junction between InAs and In₀.₉₃₇₅Ga₀.₀₆₂₅As₀.₂₅P₀.₇₅ on InP(110) by ML-HSE06 + spin-orbit coupling (remark: this method failed a lab check) -> valence-band offset (InAs minus In₀.₉₃₇₅Ga₀.₀₆₂₅As₀.₂₅P₀.₇₅) 0.48 eV
Ac₃NbO₇ [Pnma, No. 62] by ML-DFT-r2SCAN (remark: without LO-TO splitting) -> highest-frequency Γ mode without LO–TO splitting 796 cm-1
BiIn₃Te₂ [P3̄m1, No. 164] by ML-r²SCAN+rVV10 -> estimated bandgap energy 0.00 eV
Fe₃Mn/a-SiO₂ stack by ML-DFT-r2SCAN (remark: a learned potential made the glass; this method failed a lab check) -> effective work function 4.23 eV
ZrMgPd [R3], (12-32) surface by ML-RPBE -> adsorption energy of atomic hydrogen at the GGA-RPBE level -0.80 eV
SrFe₂Te₄ [Cccm, No. 66], neutral vacancy on the iron sublattice (VFe), Fe-rich regime by ML-DFT-r2SCAN -> formation energy 1.27 eV
Zr [P6₃/mmc, No. 194], Sc as a dilute alloying solute by ML-DFT-r2SCAN -> heat of solution ΔH_sol from the pure element -0.02 eV
NiTaVO₆ [C2/m, No. 12] by ML-DFT-r2SCAN -> estimated bandgap energy 1.69 eV